Approximate values from a learned model for known or invented materials (not calculations):

When the (411) Na3Si4Ge4 surface (I-43m, no. 217) is calculated with ML-DFT (PBEsol), the surface energy is 0.74 J m⁻².
When the (101) Ti8Cu3Te8As4W3 surface (I4/m, no. 87) is calculated with ML-DFT (PBEsol), the surface energy is 0.76 J m⁻².
When the (110) surface of Mg2RuZn (Cmcm) is calculated with ML-DFT (r2SCAN), the surface energy is 1.13 J m⁻².
We ran ML-r²SCAN+rVV10 on the (012) Ga2MgGeP4 surface (Pc, no. 7) and found that its surface energy is 0.94 J m⁻².
When the (011) AlTi2O surface (Cmcm, no. 63) is calculated with ML-DFT (r2SCAN), the surface energy is 1.64 J m⁻².
When the (101) surface of Ni4Hg3N2O7 (P41212) is calculated with ML-r²SCAN+rVV10, the surface energy is 0.80 J m⁻².
When the (11-21) Fe4LaB surface (P6/mmm, no. 191) is calculated with ML-DFT (r2SCAN), the surface energy is 1.84 J m⁻².
We ran ML-DFT (r2SCAN) on the (112) surface of U3Ga7Sb4 (C2/m) and found that its surface energy is 0.73 J m⁻².
When the (100) ordered Mo1.8W1.2N4 surface (Pbcn, no. 60) is calculated with ML-r²SCAN+rVV10, the surface energy is 2.78 J m⁻².
When the (001) surface of Mo4B (Pmmn) is calculated with ML-DFT (r2SCAN), the surface energy is 3.07 J m⁻².
When the (110) surface of Ni4AlGe3 (P4/mmm) is calculated with ML-DFT (r2SCAN), the surface energy is 0.93 J m⁻².
We ran ML-DFT (r2SCAN) on the (10-10) YYbO3 surface (P63cm, no. 185) and found that its surface energy is 1.28 J m⁻².